lithium sulfide (Cmcm), (010) slab | ML-RPBE | RPBE-calculated oxygen adsorption energy ΔE_O* 1.70 eV
Sc6As3P2S (C2/m), (001) surface | ML-DFT (r2SCAN) | ΔE_ads(CO) at the r²SCAN level -0.90 eV